Estimates, from a fitted model

Each compound, then its ML-estimated Debye temperature θ_D [kelvin]
SrGa: 232
Cr0.7AsFe1.3: 349
HoMnW2O8: 357
Sr2CuTe0.83W0.17O6: 395
Sr0.96Tm0.04Ge3: 284
hexagonal YAl3N3 (No. 194): 690
Nb0.5Ga0.5: 394
monoclinic Na5Ti13O30 (No. 8): 556